Estimates, from a fitted model

# ML-estimated enthalpy of formation [eV atom⁻¹]
NaBCl4 is -1.49
orthorhombic V2O2(SeO4) (P21212) is -1.93
Si2H3O2Cl5 is -1.37
cubic MnCu3 (Pm-3m) is 0.01
ZrO0.0861Br2.7839 is -1.69
BiV3O9 is -2.13
Cr4I6O is -0.76
MgS2 is -1.17